Machine-learning estimates, not calculations

ML-estimated HSE06 predicts that O on Zr's site next to Sr on Hf's site in HfZrO4 [Pc] (an ordered alloy) (remark: shallow levels aren't counted) has a transition level above valence band (-1/-2) of 1.79 eV.

estimated HSE06 gives a pair made of a Ga self-interstitial and a P substitutional on Ga (Ga$_{\mathrm{i}}$–P$_{\mathrm{Ga}}$) in wurtzite GaN (remark: shallow levels aren't counted) a transition level above valence band (0/-1) of 3.16 eV.

ML-predicted HSE06 predicts that a pair made of an interstitial Cu atom and a Br substitutional on O (Cu$_{\mathrm{i}}$–Br$_{\mathrm{O}}$) in m-HfO$_{2}$ (remark: shallow levels aren't counted) has a transition level above valence band (+2/0) of 4.5 eV.

ML-estimated HSE06 predicts that a pair made of an interstitial Cu atom and an interstitial Be atom (Cu$_{\mathrm{i}}$–Be$_{\mathrm{i}}$) in wurtzite ZnO [P6$_{3}$mc] (remark: shallow levels aren't counted) has a transition level above valence band (+3/+1) of 2.28 eV.

estimated HSE06 gives a pair made of an interstitial O atom and Zr at a substitutional site (O$_{\mathrm{i}}$–Zr$_{\mathrm{C}}$) in cubic diamond (C) (remark: shallow levels aren't counted) a transition level above valence band (+1/0) of 1.37 eV.

ML-predicted HSE06 gives Ge on Si's site next to interstitial Be in diamond cubic Si [Fd-3m] (remark: shallow levels aren't counted) a transition level above valence band (+2/0) of 0.49 eV.

ML-HSE06 predicts that a pair made of a Sn substitutional on Al and an As substitutional on Al (Sn$_{\mathrm{Al}}$–As$_{\mathrm{Al}}$) in w-AlN (remark: shallow levels aren't counted) has a transition level above valence band (-1/-2) of 5.29 eV.

ML-estimated HSE06 predicts that a pair made of an interstitial Co atom and a Mg substitutional on Si (Co$_{\mathrm{i}}$–Mg$_{\mathrm{Si}}$) in 4H-SiC (remark: shallow levels aren't counted) has a transition level above valence band (+2/+1) of 0.1 eV.